Neural-network predictions for known or invented materials (not simulated directly):

[ML-r2SCAN] Rb₃LiMg₃FeF₁₂ (space group P1̄): E_f = -3.31 eV/atom
[ML-r2SCAN] WRe4OsC3 (space group Cmc21): E_f = -0.04 eV/atom